At the ML-r²SCAN+rVV10 level, FrRbSb3 (space group Fmmm) (at 300 K) shows a lattice thermal conductivity of a polycrystal with 100 nm grains of 0.331 W/m·K.
At the ML-r²SCAN shifted to the HSE06 gap level, Ca3B2P4 (space group #64) shows a long-wavelength refractive index of 2.86.
At the ML-DFT (r2SCAN) level, Cr2MoGe6 (space group #21) shows a transverse sound velocity of 3.63 km/s.
According to ML-DFT (r2SCAN), MgGeAs2O8 (space group #12) has a refractive index anisotropy (Δn) of 0.073.
At the ML-DFT (r2SCAN) level, Cd2Li2SbP (space group #160) shows a crystal binding energy relative to isolated atoms of 2.33 eV atom⁻¹.
According to ML-DFT (r2SCAN), the (11-24) surface of NiTiF6 (space group P-31c) has a directionally averaged tensile surface stress of 0.13 N/m.
At the ML-DFT (r2SCAN) level, Zn2PrBa2ScO7 (space group #123) shows a C44 of 53.8 GPa.
At the ML-r²SCAN + spin-orbit coupling level, Re10H12Cl4O (space group #4) shows a magnitude of the valence-band spin splitting of 28.39 meV.
According to ML-DFT (r2SCAN), PtDy6S4 (space group #63) has a largest intraband plasma frequency of 3.25 eV.
According to ML-r²SCAN+rVV10 and r²SCAN, Nb3Ru3SI14 (space group Pca21) has a square of the maximum thickness-mode electromechanical coupling factor of 0.93 %.
At the ML-r²SCAN+rVV10 level, S3As2P (space group P-62m) shows a phonon free energy at 600 K of -135 meV per atom.
At the ML-DFT (r2SCAN) level, Ga3InBa2 (space group #8) shows an estimated SOC-corrected band gap of 0.00 eV.
At the ML-r²SCAN+rVV10 shifted to the HSE06 gap level, ZrCu3LiTe4 (space group #1) shows an estimated absorption onset relative to the band gap of 0.376 eV.
According to ML-r²SCAN+rVV10, the (0 0 1) surface of TaAuAg2Te4 (space group #111) (from the bulk band edges) has an E_vac − E_CBM of 3.15 eV.
According to ML-r²SCAN + spin-orbit coupling, Np2Sr2Ba2O9 (space group #2) has a coefficient α of the linear-in-k spin splitting in the conduction band of 0.0000 eV Å.
At the ML-DFT (r2SCAN) level, AlAcS3 (space group #62) shows a V/N of 21.3 Å^3/atom.
According to ML-DFT (r2SCAN), CeBa2O4 (space group #189) has a V/N of 18.5 Å^3/atom.
According to ML-DFT (r2SCAN), Au3Pd9Ag2Hf2 (space group #139) has an absorptive part of the interband relative permittivity at 0.75 eV of 35.4.
According to ML-r²SCAN shifted to the HSE06 gap, ZnAgAlF6 (space group #163) has an estimated absorption onset relative to the band gap of 0.909 eV.
At the ML-DFT (r2SCAN) level, IrNi4Zr5 (space group #123) shows a B/G ratio of 4.20.
At the ML-DFT (r2SCAN) level, AuY2As (space group #63) shows an absorption cross section per particle volume (C_abs/V) for a small sphere immersed in water, 400 to 700 nm of 14.7 μm²/μm³.
At the ML-DFT (r2SCAN) level, Ga2Ir4ScY (space group #187) shows a Fermi-level density of states g(EF) in the presence of SOC of 0.577 per eV per atom.
According to ML-r²SCAN+rVV10, La2Zn8Bi8Te26Pt3 (space group #81) has a bulk modulus under hydrostatic loading of 39 GPa.
According to ML-DFT (r2SCAN), TiZrHf2N4 (space group #186) has a ΔEf with SOC of -1.89 eV atom⁻¹.